Output of a DFT surrogate (not first-principles results).

We ran ML-r2SCAN+U on TlSn2OsO6 (P2/c) and found that its incompressibility is 54 GPa.
We ran ML-PBEsol on ZrWC2 (P4/mmm) and found that its incompressibility is 312 GPa.